Output of a DFT surrogate for materials that may not exist (not simulated directly):

With ML-r2SCAN shifted to the HSE06 gap, we obtain for SnTl3K3O8 (R-3m, No. 166) a V-number of 15.6. Calculations on V3MgCu4CsO13 (P21/m, No. 11) with ML-r2SCAN shifted to the HSE06 gap yield a V-number of 17.4. Calculations on C22H26CuF6N6O2Ir (P-1, No. 2) with ML-r2SCAN+rVV10 shifted to the HSE06 gap yield a V-number of 27.7. Calculations on Si8H8FAlO (Cc, No. 9) with ML-r2SCAN+rVV10 shifted to the HSE06 gap yield a V-number of 9.1. Calculations on LiSiRhO4 (Imma, No. 74) with ML-r2SCAN shifted to the HSE06 gap yield a V-number of 27.3. With ML-r2SCAN+rVV10 shifted to the HSE06 gap, we obtain for C8H19ClGaBr (P-1, No. 2) a V-number of 49.6. With ML-r2SCAN shifted to the HSE06 gap, we obtain for Sn2AlLiF12 (R-3, No. 148) a V-number of 91. With ML-r2SCAN shifted to the HSE06 gap, we obtain for La3ONSe2 (C2/m) a V-number of 12.3. Calculations on HgGe(PO4)2 (C2/m) with ML-r2SCAN shifted to the HSE06 gap yield a V-number of 55.1. Calculations on N7H10O4S2 (Cc) with ML-r2SCAN+rVV10 shifted to the HSE06 gap yield a V-number of 42.1. Calculations on NaMgCoH6 (P312) with ML-r2SCAN shifted to the HSE06 gap yield a V-number of 31.6. Calculations on SnTi2Ba3S9 (P4/nbm, No. 125) with ML-r2SCAN shifted to the HSE06 gap yield a V-number of 7.4. Calculations on MgEuBaSbO6 (P1, No. 1) with ML-r2SCAN shifted to the HSE06 gap yield a V-number of 19.1. With ML-r2SCAN+U shifted to the HSE06 gap, we obtain for InMnCa2O5 (P21, No. 4) a V-number of 21.0. Calculations on SmLa2K3O6 (C2/m, No. 12) with ML-r2SCAN shifted to the HSE06 gap yield a V-number of 36.9. With ML-r2SCAN+rVV10 shifted to the HSE06 gap, we obtain for C12B10MnN2O6 (C2/c, No. 15) a V-number of 18.9.